Estimated by a model fitted to DFT

4H-SiC [P63mc], nearest-neighbor pair of a Cl atom at an interstitial site and Pd on the C site | ML-estimated HSE06 (remark: shallow levels aren't counted) | +1/0 level relative to the VBM: 1.53 eV